{"compound": "SiP", "space_group": "Cmc21", "system": "C on P's site", "method": "ML-DD-RSH-CAM", "remark": "further charges may be stable", "(1−/0) charge transition level above the VBM [eV]": 0.79}
{"compound": "platinum", "space_group": "Fm-3m", "system": "dilute solid solution of yttrium", "method": "ML-r2SCAN", "impurity solution energy relative to its pure element [eV]": -3.85}